Crystal  Space group  Case  Theory  Remark  Acceptor level (-1/0) above E$_{v}$ [eV]
SrTa$_{2}$SiTe$_{3}$Se  I4/m  phosphorus-for-silicon substitution  ML-HSE06  further charges may be stable  0.76